Properties predicted by machine learning for possibly hypothetical materials (not first-principles results).

| crystal | space group | case | functional | remark | result |
|---|---|---|---|---|---|
| Cr3Ge/F-terminated diamond(100) contact | - | - | ML-DFT (r2SCAN) | - | interface energy -1.76 J/m² |
| K2BaTiTe4 | C2/c | (100) surface | ML-r2SCAN+rVV10 | - | surface energy 0.28 J/m² |
| AuSn4(010) [Ccce] on GeS(010) [Cmcm] | - | - | ML-r2SCAN+rVV10 with HSE06 band edges | this method failed a lab check | electron barrier 0.40 eV |
| KLiHgTe2 | I-4m2 | - | ML-DD-r2SCANH with spin-orbit coupling | - | estimated band gap 1.41 eV |